{"formula": "Pnma GeSe(001) on I-42m Zr3GeO8(001)", "xc": "ML-r2SCAN+rVV10 with HSE06 band edges", "ΔE_v (film relative to the substrate) [eV]": 3.62}